Machine-learning estimates, not calculations

I41md NbP(101) on Fd-3m Si(111) | ML-r2SCAN+rVV10 (remark: this method failed a lab check: work of separation) | work of separation per unit area: 2.37 J m-2
orthorhombic InBr (110) on top of cubic Mg₂Ge (110) | ML-r2SCAN+rVV10 | work of separation per unit area: 1.06 J m-2
hexagonal LiPd (10-10) on top of orthorhombic Nb₂B₃ (111) | ML-r2SCAN+rVV10 | work of separation per unit area: 3.4 J m-2
Im-3m W(111) on Pm-3m TiRu(110) | ML-r2SCAN+rVV10 | work of separation per unit area: 4.52 J m-2
hexagonal C (0001) on top of hexagonal Ru (10-10) | ML-r2SCAN+rVV10 | work of separation per unit area: 0.82 J m-2
rhombohedral CrCl₃ (0001) on top of tetragonal CuGaS₂ (103) | ML-r2SCAN+rVV10 | work of separation per unit area: 0.27 J m-2
tetragonal V₅Si₃ (100) on top of cubic NdSb (100) | ML-r2SCAN+rVV10 | work of separation per unit area: 2.43 J m-2
tetragonal ZrH₂ (101) on top of tetragonal Ag₂ZnSnS₄ (001) | ML-r2SCAN+rVV10 (remark: this method failed a lab check: work of separation) | work of separation per unit area: 1 J m-2